# Output of a DFT surrogate for real and hypothetical materials (not first-principles results)

Sc4TiN4 (space group I4/m) | ML-r²SCAN (remark: without LO-TO splitting) | highest Γ-point phonon frequency: 582 cm-1
zinc phosphorus triselenide (Zn<sub>2</sub>P<sub>2</sub>Se<sub>6</sub>) (space group R-3) | ML-r²SCAN+rVV10 (remark: without LO-TO splitting) | highest Γ-point phonon frequency: 480 cm-1
Al4Ga2Pb3O15 (space group P312) | ML-r²SCANh (remark: without LO-TO splitting) | highest Γ-point phonon frequency: 804 cm-1
Cs2Mg3Ge2S8 (space group P-1) | ML-r²SCAN+rVV10 (remark: without LO-TO splitting) | highest Γ-point phonon frequency: 445 cm-1